Calculated results with some random noise added

Compound  Symmetry  Case  Method  Result
3C-silicon carbide  -  C_Si-C_Si  approximate HSE06 hybrid DFT  E_bind (C_Si⁰ + C_Si⁰ → (C_Si-C_Si)⁰, energy released on pairing) 0.2 eV
o-hafnium dioxide  Pca2_1  Zr_Hf-Sr_Hf  approximate HSE06 hybrid DFT  E_bind (Sr_Hf²⁻ + Zr_Hf⁰ → (Sr_Hf-Zr_Hf)²⁻, energy released on pairing) -0.41 eV
diamond cubic silicon  Fd-3m  Ni_i-Zn_Si  approximate HSE06 hybrid DFT  E_bind (neutral pair from neutral constituents, energy released on pairing) 0.45 eV